These calculated values have been blurred a little, so none is exact

According to approximate HSE06, a complex of Si in place of one C atom and a N_i interstitial in 4H-SiC (remark: Si_C–N_i can rearrange into a lower defect) has a (+1/-1) level measured from the valence band maximum of 2.42 eV.
At the approximate HSE06 level, S atom at an interstitial site carrying total charge +2 in rhombohedral YOF (remark: In r2SCAN a form with the displaced host atom further from the guest, or the host further rearranged, lies up to 0.6 eV below the lowest compact form; In r2SCAN the search met a form with two or more host atoms on other elements' sites, 2.3 eV under the path's top) shows an activation energy for migration (within the (0 0 1) plane) of 1.73 eV.
At the approximate HSE06 level, a nearest-neighbor pair of a Zn_Ga substitution and sulfur on the phosphorus site in zinc-blende GaP (space group F-43m) shows a binding energy at E_F = the valence band's top of 0.33 eV.
According to approximate HSE06, C substituting for O next to Ta replacing a Hf atom in HfZrO4 (space group Pc) (an ordered alloy) has a +3/-1 level, VBM-referenced of 2.95 eV.
At the approximate HSE06 level, a nearest-neighbor pair of Nb at a Hf site and substitutional In on the Hf sublattice in monoclinic HfO2 shows a complex binding energy, In_Hf(-1) + Nb_Hf(-1) → In_Hf–Nb_Hf(-2) of -0.3 eV.
According to approximate HSE06, B substituting for Si paired with a missing O atom in α-quartz SiO2 has a Fermi-level-dependent binding energy at the valence band's top of 2.83 eV.
According to approximate HSE06, the V_Ga defect immediately neighbouring Li substituting for Zn in crystalline InGaZnO4, with Ga and Zn ordered in rows (remark: the host may rearrange around Li_Zn–v_Ga(+2); the host may rearrange around Li_Zn–v_Ga(+1); Li_Zn–v_Ga can rearrange into a lower defect) has a ε(+2/+1) referenced to the valence band edge of 0.14 eV.
At the approximate HSE06 level, substitutional carbon on the sulfur sublattice next to substitutional tantalum on the molybdenum sublattice in bulk 2H-MoS2 shows a reaction energy gain for C_S(0) + Ta_Mo(-1) → C_S–Ta_Mo(-1) of -0.88 eV.
At the approximate HSE06 level, substitutional B on the Ga sublattice next to a V_N vacancy in wurtzite GaN shows a charge-conserving binding energy for B_Ga(0) + v_N(+3) → B_Ga–v_N(+3) of 1.31 eV.
At the approximate HSE06 level, the nearest-neighbour configuration of Hf occupying one Al site and a single Ti atom replacing Al in wurtzite AlN (space group P63mc) shows a binding energy (positive if they attract) (Fermi level at the conduction band's bottom) of 0.84 eV.
At the approximate HSE06 level, C at a site normally held by O as a nearest neighbour of C occupying one O site in α-Al2O3 (space group R-3c) (remark: C_O–C_O(+6) may not be converged; C_O–C_O(+4) may not be converged; the host may rearrange around C_O–C_O(+4); a level of C_O–C_O may be missing) shows a thermodynamic charge transition level (+6/+4) from the valence band of 0.61 eV.
At the approximate r2SCAN level, Au interstitial in charge state +1 in SiGe, ordered as zinc blende (the real alloy is random) shows a migration enthalpy (in all three dimensions) of 0.21 eV.
According to approximate r2SCAN, interstitial Pd atoms in charge state 0 in rock-salt MgO has a hopping barrier for long-range diffusion (in all three dimensions) of 0.55 eV.
At the approximate HSE06 level, molybdenum replacing a gallium atom in β-Ga2O3 shows a position of the +3/+2 level above the VBM of 1.05 eV.
At the approximate HSE06 level, Ti at a site normally held by In directly beside an extra H atom between lattice sites in bixbyite In2O3 shows a binding energy (Fermi level at the conduction band's bottom) of 0.17 eV.
At the approximate HSE06 level, Ge on Si's site next to Hf on Si's site in β-Si3N4 shows a binding energy (Fermi level at the valence band's top) of 0.1 eV.